crystal & symmetry & case & functional & remark & result \\
\hline
KLiUS3 & Cmcm & As on S's site & ML-r2SCAN+rVV10 with HSE06 band edges & further charges may be stable & (0/-) thermodynamic transition level above the valence band edge 1.27 eV \\
HfTaN₃ & No. 31 & - & ML-DFT-PBEsol & - & shear modulus 129 GPa \\